Q: What does ML-r²SCAN+U give for FrMgF3 (space group P63/mmc)?
A: The mean atomic volume is 17 Å^3/atom.